silver(100)/scandium tantalate (110) stack, lattice match 3
functional: ML-r²SCAN+rVV10
remark: this method failed a lab check
work of separation: 0.67 J/m2

I41/amd TbAsO4(100) on R-3c LaAlO3(10-14), fit 2
functional: ML-r²SCAN+rVV10
remark: this method failed a lab check
work of separation: 1.97 J/m2

P3221 CaIr2P2(0001) on Fm-3m CaO(100)
functional: ML-r²SCAN+rVV10
remark: this method failed a lab check
work of separation: 1.14 J/m2

SrHg(110)/orthorhombic cesium lead bromide (010) stack
functional: ML-r²SCAN+rVV10
remark: this method failed a lab check
work of separation: 1.04 J/m2

Cu2HgSiTe4(001)/IGZO(11-20) stack
functional: ML-r²SCAN+rVV10
remark: this method failed a lab check
work of separation: 0.73 J/m2

InSbS3(001)/hexaindium heptasulfide (001) stack
functional: ML-r²SCAN+rVV10
remark: this method failed a lab check
work of separation: 0.32 J/m2

I4/m Nb5Se4(100) on F-43m HfPdSn(110)
functional: ML-r²SCAN+rVV10
remark: this method failed a lab check
work of separation: 1.42 J/m2

LaRh(010)/A15 tungsten(100) stack
functional: ML-r²SCAN+rVV10
remark: this method failed a lab check
work of separation: 3.38 J/m2

tetragonal germanium dioxide (100)/hexagonal molybdenum ditelluride (0001) stack
functional: ML-r²SCAN+rVV10
remark: this method failed a lab check
work of separation: 0.34 J/m2

niobium arsenide (101)/praseodymium bromide (10-10) stack
functional: ML-r²SCAN+rVV10
remark: this method failed a lab check
work of separation: 0.50 J/m2

TiGa3(112)/potassium tetrachloroplatinate (001) stack
functional: ML-r²SCAN+rVV10
remark: this method failed a lab check
work of separation: 0.27 J/m2

hafnium disulfide (0001)/magnesium oxide (100) stack
functional: ML-r²SCAN+rVV10
remark: this method failed a lab check
work of separation: 0.36 J/m2

R-3m HgIn(10-14) on Pm-3m SrTiO3(100)
functional: ML-r²SCAN+rVV10
remark: this method failed a lab check
work of separation: 0.75 J/m2

bismuth oxysulfide (021)/CuBS2(110) stack
functional: ML-r²SCAN+rVV10
remark: this method failed a lab check
work of separation: 0.48 J/m2

Fm-3m Au(110) on Cmc21 HfGeTe4(010)
functional: ML-r²SCAN+rVV10
remark: this method failed a lab check
work of separation: 0.83 J/m2

silicon diselenide (110)/Co2MnGa(100) stack
functional: ML-r²SCAN+rVV10
remark: this method failed a lab check
work of separation: 1.44 J/m2